A fitted model's guesses for real and hypothetical materials (not simulated directly):

Formula; Method; Remark; ΔE_f [eV per atom]
a-Al0.68Ge0.19Sc0.13O1.595; ML-DFT-r2SCAN; a learned potential made the glass; -2.98
a-Te0.7Ta0.3O2.15; ML-DFT-r2SCAN; a learned potential made the glass; -1.87
a-SiYTaOxNy (Si:Y:Ta = 58:24:18, O:N = 88:12); ML-DFT-r2SCAN; a learned potential made the glass; -2.87
a-LaSiAlOxNy (La:Si:Al = 60:30:10, O:N = 63:37); ML-DFT-r2SCAN; a learned potential made the glass; -2.64